Surrogate-model predictions

With surrogate r2SCAN+rVV10, we obtain for MgPdF6(01-12) on top of MgTiO3(01-12) an ideal work of separation of 0.91 J/m2.
Calculations on Pm-3n Mo3Si(110) on Fd-3m C(110) with surrogate r2SCAN+rVV10 (remark: this method failed a lab check: work of separation) yield an ideal work of separation of 4.96 J/m2.
Calculations on TaIr3(110) on top of Cd(10-10) with surrogate r2SCAN+rVV10 yield an ideal work of separation of 3.51 J/m2.
With surrogate r2SCAN+rVV10, we obtain for CrB4(100) on top of FeSi(100) (remark: this method failed a lab check: work of separation) an ideal work of separation of 4.4 J/m2.
With surrogate r2SCAN+rVV10, we obtain for PtSn2(110) on top of MoO3(100) (remark: this method failed a lab check: work of separation) an ideal work of separation of 0.42 J/m2.
Calculations on Ti5Si4(001) on top of YPtSb(110) with surrogate r2SCAN+rVV10 (remark: this method failed a lab check: work of separation) yield an ideal work of separation of 2.32 J/m2.
Calculations on P4/mmm MnIr(112) on Pnnm RuP2(010) with surrogate r2SCAN+rVV10 (remark: this method failed a lab check: work of separation) yield an ideal work of separation of 3.22 J/m2.
With surrogate r2SCAN+rVV10, we obtain for Pnnm NiSb2(110) on P-3m1 CaZn2As2(10-11) (remark: this method failed a lab check: work of separation) an ideal work of separation of 0.91 J/m2.